Machine-learning estimates, not calculations

* cubic GaN (100) covered by rhombohedral Ni$_{3}$S$_{2}$ (10-11): estimated r2SCAN+rVV10 (remark: this method failed a lab check: work of separation) W$_{sep}$ 2.1 J/m^2
* Ti (0001) on top of NiSi (210) (MnP type): estimated r2SCAN+rVV10 (remark: this method has passed no lab check, and failed one on pairs that react) W$_{sep}$ 4.4 J/m^2
* cubic Ba$_{3}$SnO (111) covered by cubic HfRu (111): estimated r2SCAN+rVV10 W$_{sep}$ 2.4 J/m^2
* I-4 Zr3Te(110) on Fm-3m TbAs(100): estimated r2SCAN+rVV10 W$_{sep}$ 2.5 J/m^2
* Fm-3m InTe(111) on Pmc21 ScAlN2(100) [wurtzite (11-20)]: estimated r2SCAN+rVV10 (remark: this method failed a lab check: work of separation) W$_{sep}$ 0.9 J/m^2
* Im-3m Cr(110) on Pm-3m BaMoO3(100): estimated r2SCAN+rVV10 W$_{sep}$ 3.1 J/m^2
* orthorhombic CaBr$_{2}$ (010) covered by fcc Cu (111): estimated r2SCAN+rVV10 (remark: this method failed a lab check: work of separation) W$_{sep}$ 0.5 J/m^2
* tetragonal CuAlS$_{2}$ (110) covered by fcc Ag (111): estimated r2SCAN+rVV10 (remark: this method failed a lab check: work of separation) W$_{sep}$ 0.9 J/m^2
* cubic PbS (110) covered by orthorhombic NaAlF$_{4}$ (010): estimated r2SCAN+rVV10 W$_{sep}$ 0.3 J/m^2
* rhombohedral MoB$_{2}$ (01-12) covered by cubic LaNi$_{2}$ (110): estimated r2SCAN+rVV10 W$_{sep}$ 3.7 J/m^2
* P4/mmm FePt(101) on Pnma MgB4(001): estimated r2SCAN+rVV10 (remark: this method failed a lab check: work of separation) W$_{sep}$ 2.9 J/m^2
* tetragonal Ga$_{2}$AsP (100) [zincblende (110)] covered by bcc Mo (110): estimated r2SCAN+rVV10 (remark: this method failed a lab check: work of separation) W$_{sep}$ 2.9 J/m^2
* orthorhombic Sc$_{2}$S$_{3}$ (001) covered by cubic HfW$_{2}$ (100): estimated r2SCAN+rVV10 (remark: this method failed a lab check: work of separation) W$_{sep}$ 2.3 J/m^2
* orthorhombic PdS$_{2}$ (001) covered by cubic YPd$_{3}$ (110): estimated r2SCAN+rVV10 (remark: this method failed a lab check: work of separation) W$_{sep}$ 1.5 J/m^2
* chalcopyrite CuBS$_{2}$ (103) covered by monoclinic Ni$_{5}$Ge$_{3}$ (100): estimated r2SCAN+rVV10 (remark: this method failed a lab check: work of separation) W$_{sep}$ 1.7 J/m^2
* hexagonal WSe$_{2}$ (0001) covered by rhombohedral RbDyS$_{2}$ (10-14): estimated r2SCAN+rVV10 W$_{sep}$ 0.4 J/m^2
* P42/mnm RuO2(100) on Pm-3m TiRu(111): estimated r2SCAN+rVV10 W$_{sep}$ 4.9 J/m^2
* Pm-3m FeNi3(100) on P-3m1 SnS2(0001): estimated r2SCAN+rVV10 (remark: this method failed a lab check: work of separation) W$_{sep}$ 2.8 J/m^2
* tetragonal BaZrN$_{2}$ (001) covered by trigonal Ta$_{2}$C (01-11): estimated r2SCAN+rVV10 (remark: this method failed a lab check: work of separation) W$_{sep}$ 1.2 J/m^2
* tetragonal SrTiN$_{2}$ (001) covered by trigonal MgAl$_{2}$C$_{2}$ (0001): estimated r2SCAN+rVV10 W$_{sep}$ 0.8 J/m^2
* Cmcm YSi(111) on Pm-3m ScAl3(110): estimated r2SCAN+rVV10 W$_{sep}$ 1.9 J/m^2
* tetragonal AlInAs$_{2}$ (100) [zincblende (110)] covered by tetragonal ZnGeAs$_{2}$ (101): estimated r2SCAN+rVV10 W$_{sep}$ 0.9 J/m^2
* Ir (001) on top of OsO$_{2}$ (110) (rutile type): estimated r2SCAN+rVV10 (remark: this method has passed no lab check, and failed one on pairs that react) W$_{sep}$ 2.7 J/m^2
* rhombohedral RbDyO$_{2}$ (10-14) covered by orthorhombic Ti$_{6}$Ge$_{5}$ (010): estimated r2SCAN+rVV10 (remark: this method failed a lab check: work of separation) W$_{sep}$ 1.3 J/m^2
* rhombohedral RbNdSe$_{2}$ (10-14) covered by rhombohedral AlF$_{3}$ (0001): estimated r2SCAN+rVV10 W$_{sep}$ 0.7 J/m^2
* orthorhombic VB (001) covered by antiperovskite Ti$_{3}$InN (111): estimated r2SCAN+rVV10 W$_{sep}$ 4.6 J/m^2
* CsCl-type NdZn (110) covered by body-centered tetragonal In (110): estimated r2SCAN+rVV10 W$_{sep}$ 1.8 J/m^2
* cubic CoSi$_{2}$ (111) covered by α-Ga (001): estimated r2SCAN+rVV10 W$_{sep}$ 2 J/m^2
* tetragonal CrO$_{2}$ (100) covered by cubic FeCo (110): estimated r2SCAN+rVV10 W$_{sep}$ 1.9 J/m^2
* rhombohedral IrF$_{3}$ (01-12) covered by orthorhombic SrCaSi (001): estimated r2SCAN+rVV10 W$_{sep}$ 2.9 J/m^2
* I4/m Nb5Se4(100) on Pnnm Pd2B(110): estimated r2SCAN+rVV10 W$_{sep}$ 0.9 J/m^2
* P41212 Ti5Si4(100) on R-3m Bi(0001): estimated r2SCAN+rVV10 W$_{sep}$ 1.4 J/m^2